ML estimates for materials that may not exist (not calculations).

[ML-r²SCAN + SOC] NaLaGe(CN2)4 (I-4): conduction-band spin splitting = 0.5 meV
[ML-r²SCAN + SOC] hafnium dichloride (HfCl2) (R3m): conduction-band spin splitting = 42.4 meV
[ML-r²SCAN + SOC] SnSbTeSeCl (Pnma): conduction-band spin splitting = 0.0 meV
[ML-r²SCAN + SOC] Mg2ScAlSe5 (Cmc21): conduction-band spin splitting = 0.0 meV
[ML-r²SCAN + SOC] Hg(OH)Br (P212121): conduction-band spin splitting = 0.1 meV
[ML-r²SCAN + SOC] NaAgSnF6 (P42nm): conduction-band spin splitting = 0.0 meV
[ML-r²SCAN + SOC] Rb(SbH3)Cl (Cmc21): conduction-band spin splitting = 12.2 meV
[ML-r²SCAN + SOC] C11H10Br2O2 (P-1): conduction-band spin splitting = 0.0 meV